# Estimates from a network trained on simulations (not calculations)

Q: What does ML-r2SCAN give for the (11-1) surface plane of Sc5CaTlO10 [P21/c]?
A: The ionisation energy is 5.99 eV.

Task: estimate the ML-r²SCAN+rVV10 result for amorphous Si0.69Mg0.31O1.13N0.38 (remark: a learned potential made the glass).
Answer: energy of formation -2.46 eV atom⁻¹

Q: What does ML-r²SCAN+rVV10 give for bilayer LaAgP2Se6 (remark: this method failed a lab check)?
A: The work of adhesion (Wad) is 0.261 J/m².

Q: What does ML-r2SCAN give for amorphous Mg44As29Ta27 oxynitride with 29% N (remark: a learned potential made the glass)?
A: The estimated band gap Eg including band-tail states is 2.80 eV.

Task: estimate the ML-r2SCAN result for HfCaNa2Se4 [Fd-3m].
Answer: enthalpy of formation -1.69 eV atom⁻¹

Task: estimate the ML-r2SCAN result for Cu4MgCa5 [C2/m].
Answer: bulk modulus B0 30.5 GPa

Q: What does ML-r²SCAN+rVV10 give for Rh2C [P63/mmc]?
A: The enthalpy of formation is 0.07 eV atom⁻¹.

Task: estimate the ML-r2SCAN result for SrTi2Cd3Ge2O12 [P21/m].
Answer: enthalpy of formation -2.30 eV atom⁻¹

Q: What does ML-r²SCAN+rVV10 give for amorphous ZrO2-HfO2-Ta2O5 (molar ratio 51.7:33.3:14.9) (remark: a learned potential made the glass)?
A: The energy of formation is -3.50 eV atom⁻¹.

Task: estimate the ML-HSE06+SOC result for the InGaAs (In fraction 0.25)/In0.125Al0.75Ga0.125P0.8125Sb0.1875 heterojunction, (001) orientation, at the in-plane lattice constant of InP (remark: this method failed a lab check).
Answer: Ev(In0.25Ga0.75As) - Ev(In0.125Al0.75Ga0.125P0.8125Sb0.1875) 0.31 eV

Task: estimate the ML-r²SCAN+rVV10 result for Pb2Ce2RbK3S2O6 [P2/m].
Answer: me* 24.8 mₑ

Task: estimate the ML-r2SCAN result for amorphous Fe60B32N8 (remark: a learned potential made the glass; the modulus is about 15% above a fully relaxed glass's).
Answer: elastic modulus (E) 212 GPa

Q: What does ML-r²SCAN+rVV10 with HSE06 band edges give for the 1L-WSe2/MoSi2(110) interface (remark: this method failed a lab check)?
A: The electron Schottky barrier is 0.58 eV.

Task: estimate the ML-r2SCAN result for the largely disordered CuHf/a-ZrO2 interface, with 4.5 interfacial O atoms per nm² (remark: a learned potential made the glass).
Answer: work per unit area to separate the interface without relaxation 4.24 J/m²

Q: What does ML-r2SCAN give for the crystalline Ru/a-SiO2 interface (remark: a learned potential made the glass)?
A: The work per unit area to separate the interface without relaxation is 0.71 J/m².

Task: estimate the ML-r²SCAN+rVV10 with HSE06 band edges result for orthorhombic BaAg2(011) deposited on orthorhombic InSbS3(001) (remark: this method failed a lab check).
Answer: electron Schottky barrier 0.19 eV